Surrogate-model predictions

| crystal | space group | system | theory | result |
|---|---|---|---|---|
| beta-gallium sesquioxide | No. 12 | N_i–Na_i center | ML-estimated HSE06 | binding energy for (N_i–Na_i)• from N_i× + Na_i• (positive = bound) 0.24 eV |
| HfO2 (hafnium(IV) oxide) | No. 29 | Se_O–O_i center | estimated HSE06 | binding energy for (Se_O–O_i)•• from Se_O•• + O_i× (positive = bound) 2 eV |